Neither calculated nor measured, every value below is a machine-learned model's estimate of what the named method would find. Some random noise has been added.

Note on an interface holding F at 10.9 atoms per nm² between Ir(111) and LaPO4(001) (monazite structure) (remark: not checked against measurements): interfacial work of separation with estimated r2SCAN is about 1.07 J/m2.
In the estimated r2SCAN description of an extra F atom between lattice sites located at the Ge(001)/V3Si boundary (remark: an idealized interface), the best-site segregation energy is -1.01 eV.
Note that the estimated r2SCAN work of separation (relaxed, with the impurity staying on whichever surface gives the lower energy) for a layer of Al(001) on a substrate of Al-ended aluminium diboride-type AlB2(0001) with a sheet density of 8.6e14 Mn atoms per cm² sandwiched between them (remark: not checked against measurements) is 3.5 J/m².
Modelling the 1NN complex of Te at a site normally held by O with the B interstitial in Y2O3 (Ia-3) with estimated HSE06, one finds that the pair binding strength (energy by which the neutral pair lies below its separate neutral constituents) is about 0.2 eV.
